Neural-network predictions for materials that may not exist

compound; symmetry; theory; remark; predicted band gap Eg [eV]
BiCaMo; P2_1/c, #14; ML-r²SCAN; -; 0.0
Ca8Sc5S; P-1, #2; ML-r2SCAN+rVV10; -; 0.0
Hg2TaO4; Immm, #71; ML-r²SCAN; -; 1.5
ZrAl4Ga4C7; P21/m; ML-r²SCAN; -; 0.1
Mg9Zr2As4Rh3; Amm2, #38; ML-r²SCAN; -; 0.0
Na2Zn3Hg12; Im-3m, #229; ML-OFR2; -; 0.0
Zr4In8Pd3Au; P312, #149; ML-r2SCAN+rVV10; -; 0.0
Cs2Cu2HfTe4; P-1, #2; ML-r2SCAN+rVV10; -; 1.3
Hf3Hg2Pd22; I4/mcm, #140; ML-r2SCAN+rVV10; -; 0.0
YMg3Ru; Pnma, #62; ML-r²SCAN; -; 0.0
V2Mn2Ga; Pm, #6; ML-r²SCAN; -; 0.0
Ba4LaYTi4O15; Cmmm, #65; ML-r²SCAN; -; 2.4
Tl16O31; C2/m, #12; ML-r²SCAN; -; 0.0
Ca2Cu2Bi; P4/mbm, #127; ML-r²SCAN; -; 0.0
Ca3Nb10Zn2InRh8; R-3m, #166; ML-r²SCAN; -; 0.0
PbLu2O4; Pnma, #62; ML-TASK; -; 3.7
Ti4GaBi2IrPt4; P-1; ML-r²SCAN; -; 0.2
Sr3CaZn8Si6Au2; Imm2, #44; ML-r²SCAN; -; 0.0
SrC2As2; R-3m; ML-r2SCAN+rVV10; -; 0.0
Ca3Pr6Al6Pt7Rh3; P3m1, #156; ML-r²SCAN; 4f levels left out; 0.0
Ba6Co23Si; Fm-3m, #225; ML-r²SCAN; -; 0.0
Sc2Ru5ZnB2; P4/mbm; ML-r²SCAN; -; 0.0
Sc3Se3S; Cm, #8; ML-r2SCAN+rVV10; -; 0.0
LaMg2Sn; P4/nmm; ML-r²SCAN; -; 0.0
Th7Zn2As5; Cmmm; ML-r²SCAN; -; 0.0
CoIr9Al2; P4/mmm, #123; ML-r²SCAN; -; 0.0
OsInGa2; P-42_1m, #113; ML-r2SCAN+rVV10; -; 0.7
Tb5Nd2NiB5O19; Ibam, #72; ML-r2SCAN+U; 4f levels left out; 3.8
ScMg3Rh; Pnma, #62; ML-r²SCAN; -; 0.0
PaTa2; Cmcm, #63; ML-r²SCAN; -; 0.0
AgSr2BiF8; I4/mmm, #139; ML-r²SCAN; -; 3.9
SrHo2PdO5; Pnma, #62; ML-r²SCAN; 4f levels left out; 2.1